amorphous B72Si28 oxynitride with 50% N by ML-DFT (r2SCAN) (remark: a learned potential made the glass) → low-frequency dielectric constant 4.8
amorphous B2O3-SiO2-Lu2O3 (41.9 mol% B2O3 and 5.1 mol% Lu2O3, balance SiO2) by ML-DFT (r2SCAN) (remark: a learned potential made the glass) → low-frequency dielectric constant 4.2